# Neural-network predictions for known or invented materials

Rb2NaBiF6 in C2/m by ML-r2SCAN (remark: without LO-TO splitting) -> top optical phonon 447 cm-1
junction between In$_x$Al$_{1-x}$P (x = 0.25) and AlAs$_{1-x}$Sb$_x$ (x = 0.5) (substrate: AlAs(110)) by ML-HSE06 with spin–orbit coupling (remark: this method failed a lab check) -> hole barrier from the first layer into the second -1.07 eV
Ga$_2$MnZr in Immm, neutral V$_\text{Zr}$ defect, Zr-rich growth conditions by ML-r2SCAN -> defect formation energy 2.67 eV
GaSb (110) with a NaErS$_2$ (0001) overlayer by ML-r2SCAN+rVV10 (remark: this method failed a lab check) -> work of separation 0.25 J/m²
Ni$_2$ZnLu in Cmcm by ML-r2SCAN -> bulk modulus 122 GPa
Bi$_3$SrSc$_6$KTe$_3$ in R3 by ML-r2SCAN+rVV10 -> bulk modulus 48.3 GPa
Au$_6$Cu$_5$Ti in Immm, (101)-oriented surface by ML-r2SCAN -> surface energy 1.29 J/m2
NbV on an a-Al$_2$O$_3$ substrate by ML-r2SCAN (remark: a learned potential made the glass; this method failed a lab check) -> effective work function 3.81 eV
K$_2$FrAs in P$\bar{3}$m1 by ML-r2SCAN -> mean electron mass 0.160 m_e
Cs2NaPrCl6 in Fm-3m by ML-r2SCAN -> shear modulus 11.2 GPa
ZrLa$_3$N$_4$ in I$\bar{4}$3m, (110)-oriented surface by ML-r2SCAN -> surface energy 0.92 J/m2
Ga$_2$Se$_3$ in P6$_1$, Cr$_\text{Ga}$ defect by ML-r2SCAN with HSE06 band edges (remark: further charges may be stable) -> transition level above valence band (+1/0) 0.36 eV